Machine-learning estimates for possibly hypothetical materials (not calculations)

We ran ML-HSE06+SOC on the MgS₀.₃₇₅Se₀.₆₂₅/Al₀.₇₅Ga₀.₂₅As₀.₃₇₅Sb₀.₆₂₅ heterojunction on a (001) In₀.₃₁₂₅Ga₀.₆₈₇₅P substrate (remark: this method failed a lab check) and found that its valence band lineup (MgS₀.₃₇₅Se₀.₆₂₅ measured from Al₀.₇₅Ga₀.₂₅As₀.₃₇₅Sb₀.₆₂₅) is -2.5 eV.
We ran ML-HSE06, on the structure from r2SCAN+rVV10 on trigonal SbAsTe₂O in P3m1 and found that its ion-clamped dielectric constant from the HSE06 hybrid functional is 19.
When tetragonal iron palladium (100) deposited on monoclinic tantalum pentoxide (100), lattice match 2 is calculated with ML-r2SCAN+rVV10 (remark: this method failed a lab check), the work of separation is 1.5 J/m^2.
We ran ML-r2SCAN+rVV10 with HSE06 band edges on tetragonal Mg₂NF (001) covered by hexagonal beryllium oxide (112̄0) and found that its valence band lineup (BeO measured from Mg₂NF) is -2.7 eV.
We ran ML-DD-r2SCANH on cubic BNaC in F4̄3m and found that its estimated VBM–CBM gap is 1.8 eV.
When 2L-Mn₂AgF₁₂ is calculated with ML-r2SCAN+rVV10 (remark: this method failed a lab check), the work of separation is 0.28 J/m^2.
We ran ML-r2SCAN with HSE06 band edges on substitutional selenium on the sulfur site in rhombohedral Co₃InSnS₂ in R3̄m (remark: further charges may be stable) and found that its E(0/+) - E_VBM is 0.2 eV.
We ran ML-r2SCAN+rVV10 on tetragonal dizirconium silicide (001) deposited on tetragonal AgIn₅Se₈ (001) (remark: this method failed a lab check) and found that its work of separation is 2.9 J/m^2.